compound, symmetry, method, result
Ca₄Sb₂O, No. 139, ML-HSE, high-frequency dielectric constant ε∞ 7.55
Bi14Te13S8, R-3, ML-r²SCAN, ε∞ (r2SCAN) 18.5